These calculated values have been blurred a little, so none is exact.

Using approximate HSE06+SOC, we find that the CBO (second layer relative to the first layer) for the MgTe0.5625S0.4375/Al0.875Ga0.125P0.0625Sb0.9375 interface, (110) orientation, at the in-plane lattice constant of GaSb (remark: this method failed a lab check: barrier for electrons) is about 0.4 eV.
Our approximate r2SCAN meta-GGA estimate of the CBO (In0.5Al0.5As relative to InP) for the In0.5Al0.5As/InP(001) heterojunction is 0.25 eV.
The approximate HSE06 hybrid DFT functional places the (-2/0) charge transition level below the CBM for Lu on Hf's site next to Lu on Hf's site in monoclinic HfO2 (P21/c) (remark: the host may rearrange around Lu_Hf–Lu_Hf(0)) at 4.32 eV.
Approximate r²SCAN+rVV10 unrelaxed work of separation W_sep for the Nb2CS2–single-layer MoSSe (S side down) interface: 0.6 J m⁻².
The entry for the Si-vacancy pair (Si_Sc–V_Sc) in cubic O3Sc2 records the approximate r2SCAN meta-GGA lowest energy found at a separation of 4.92 Å relative to the nearest-neighbor pair (charge state -2) as about 0.62 eV.
